Surrogate-model predictions

Formula; Symmetry; System; Functional; Charge-conserving binding energy for Cu_Hf(0) + In_Hf(0) → Cu_Hf–In_Hf(0) [eV]
monoclinic HfO2; P21/c; In occupying one Hf site next to the Cu_Hf substitutional defect; estimated HSE06; 0.98